Machine-learning estimates, not calculations

crystal & space group & system & method & remark & result \\
\hline
Si & - & complex formed by lithium in an interstitial position and potassium in an interstitial position & ML-predicted HSE06 hybrid DFT & - & binding energy (positive if they attract) (K_i(+1) + Li_i(+1) → K_i–Li_i(+2)) -0.27 eV \\
4H-SiC & - & complex formed by sodium in an interstitial position and aluminum on the silicon site & surrogate HSE06 hybrid DFT & - & binding energy (positive if they attract) (Al_Si(-1) + Na_i(+1) → Al_Si–Na_i(0)) 0.63 eV \\
AlAs & F-43m & Si migration by the vacancy mechanism, zinc-blende, on As's site, paired with a vacancy of As, charge -1 & surrogate HSE06 hybrid DFT & - & migration barrier 2.58 eV \\
GaN & - & complex formed by zinc on the gallium site and strontium on the gallium site & estimated HSE06 hybrid DFT & - & binding energy (positive if they attract) (Fermi level at mid-gap) -0.41 eV \\
ZrO2 & P21/c & Co migration by the interstitial mechanism, monoclinic, charge 0 & estimated r2SCAN meta-GGA & - & migration barrier 2.02 eV \\
GaAs & - & complex formed by oxygen in an interstitial position and indium on the gallium site & estimated HSE06 hybrid DFT & - & binding energy (positive if they attract) (between neutral defects) -0.05 eV \\
baddeleyite-type HfO₂ & - & complex formed by lithium in an interstitial position and cobalt in an interstitial position & ML-estimated HSE06 hybrid DFT & shallow levels aren't counted & transition level above valence band (+4/+3) 1.2 eV \\
InP & - & complex formed by sulfur on the phosphorus site and gallium on the phosphorus site & ML-estimated HSE06 hybrid DFT & - & binding energy (positive if they attract) (Ga_P(-2) + S_P(+1) → Ga_P–S_P(-1)) 0.55 eV \\
beta-Si₃N₄ & P6₃/m & complex formed by oxygen in an interstitial position and niobium on the silicon site & estimated HSE06 hybrid DFT & - & binding energy (positive if they attract) (Nb_Si(-1) + O_i(-2) → Nb_Si–O_i(-3)) 0.11 eV \\
C & Fd-3m & Cu migration by the vacancy mechanism, diamond-cubic, on C's site, paired with a vacancy of C, charge +1 & estimated r2SCAN meta-GGA & - & migration barrier 6.65 eV \\
GaP & - & complex formed by indium on the gallium site and indium on the gallium site & ML-estimated HSE06 hybrid DFT & - & binding energy (positive if they attract) (In_Ga(0) + In_Ga(0) → In_Ga–In_Ga(0)) 0 eV \\
InGaZnO4 & P2/m & Zr on Ga's site next to a vacancy of In, an ordered alloy & surrogate HSE06 hybrid DFT & shallow levels aren't counted & transition level below conduction band (-1/-2) 1.75 eV \\
orthorhombic NiSi & Pnma & V_{Ni}-mediated O_{Ni} diffusion & ML-estimated r2SCAN meta-GGA & - & migration barrier 2.28 eV \\
c-In₂O₃ & - & complex formed by zinc on the indium site and lutetium on the indium site & ML-HSE06 hybrid DFT & - & binding energy (positive if they attract) (Lu_In(0) + Zn_In(+1) → Lu_In–Zn_In(+1)) 0.13 eV \\
AlN & - & complex formed by lithium on the aluminum site and lanthanum on the aluminum site & surrogate HSE06 hybrid DFT & - & binding energy (positive if they attract) (Fermi level at the conduction band's bottom) 0.27 eV \\
anatase TiO₂ & - & complex formed by zinc on the titanium site and lithium on the titanium site & ML-predicted HSE06 hybrid DFT & - & binding energy (positive if they attract) (between neutral defects) 0.85 eV \\
Au & - & V_{Au}-mediated Zn_{Au} diffusion & estimated r2SCAN meta-GGA & - & migration barrier 0.48 eV \\
rutile GeO₂ & P4₂/mnm & diffusion of interstitial vanadium, q = +2 & estimated r2SCAN meta-GGA & - & migration barrier 1.44 eV \\
monoclinic HfZrO₄ & Pc & complex formed by a zirconium monovacancy and nitrogen on the oxygen site, an ordered alloy & surrogate HSE06 hybrid DFT & - & binding energy (positive if they attract) (between neutral defects) 4.79 eV \\
cubic Sc₂O₃ & - & complex formed by lithium in an interstitial position and antimony on the scandium site & ML-HSE06 hybrid DFT & - & binding energy (positive if they attract) (between neutral defects) 0.8 eV \\
wurtzite BeO & P6₃mc & complex formed by vanadium in an interstitial position and niobium on the beryllium site & estimated HSE06 hybrid DFT & shallow levels aren't counted & transition level above valence band (+3/+2) 3.45 eV \\
alpha-Al2O3 & R-3c & C on O's site next to S on O's site & surrogate HSE06 hybrid DFT & - & binding energy (positive if they attract) (C_O(+3) + S_O(0) → C_O–S_O(+3)) 1.52 eV \\
CdTe & - & diffusion of interstitial manganese, q = 0 & ML-predicted r2SCAN meta-GGA & - & migration barrier 0.44 eV \\
CaF2 & Fm-3m & Ca on F's site next to Ga on F's site & ML-predicted HSE06 hybrid DFT & - & binding energy (positive if they attract) (Ca_F(+3) + Ga_F(+2) → Ca_F–Ga_F(+5)) 0.55 eV \\
SnO2 & P42/mnm & Re migration by the vacancy mechanism, rutile, on Sn's site, paired with a vacancy of Sn, charge -4 & ML-predicted HSE06 hybrid DFT & - & migration barrier 3.22 eV \\
ZnTe & - & diffusion of interstitial sulfur, q = -2 & ML-estimated r2SCAN meta-GGA & - & migration barrier 1.21 eV \\
alpha-quartz SiO₂ & P3₂21 & complex formed by nitrogen in an interstitial position and phosphorus on the silicon site & ML-predicted HSE06 hybrid DFT & - & binding energy (positive if they attract) (P_Si(+1) + N_i(+1) → P_Si–N_i(+2)) -1.38 eV \\
diamond-cubic Ge & Fd-3m & Bi on Ge's site next to Te on Ge's site & ML-predicted HSE06 hybrid DFT & - & binding energy (positive if they attract) (Bi_Ge(+1) + Te_Ge(+2) → Bi_Ge–Te_Ge(+3)) -0.69 eV \\
MgO & Fm-3m & Sn on Mg's site next to interstitial Be & estimated HSE06 hybrid DFT & - & binding energy (positive if they attract) (Sn_Mg(0) + Be_i(0) → Sn_Mg–Be_i(0)) 1.06 eV \\
2H-WSe2 & P63/mmc & P on Se's site next to Sc on W's site & surrogate HSE06 hybrid DFT & - & binding energy (positive if they attract) (P_Se(0) + Sc_W(0) → P_Se–Sc_W(0)) 0.76 eV \\
CuAu-I ordered InGaAs2 & P-4m2 & K on In's site next to Ta on In's site, an ordered alloy & estimated HSE06 hybrid DFT & - & binding energy (positive if they attract) (between neutral defects) 1.64 eV \\
rhombohedral LaAlO₃ & R3̄c & complex formed by silicon on the oxygen site and scandium on the aluminum site & estimated HSE06 hybrid DFT & - & binding energy (positive if they attract) (Sc_Al(0) + Si_O(0) → Sc_Al–Si_O(0)) 0.25 eV \\